Within ML-r2SCAN, Cu20Hf3Pd9Rh6Sn2 (110) [I4/mmm] is found to have a vacuum work function of 4.7 eV.
Al3B4Co6Fe14Si9 (001) [Pmm2] was studied in ML-r2SCAN, where its vacuum work function equals 4.3 eV.